Rough figures, taken from calculations and perturbed at random

## α-Al2O3 (R-3c), Zr_Al substitution beside a Mg_Al substitution
approximate HSE06 results
association energy for Mg_Al(0) + Zr_Al(+1) → Mg_Al–Zr_Al(+1): 0.23 eV